ML estimates (not first-principles results)

When monolayer BiOI in contact with Ir(100) is calculated with ML-r2SCAN+rVV10, the unrelaxed work of separation is 0.97 J/m².
When CeLi$_2$S$_4$Sn (001) [P2/m] is calculated with an ML model of the study of adsorption in HSE06 (starting from r2SCAN's structures), the adsorption energy of H by HSE06 is -0.04 eV.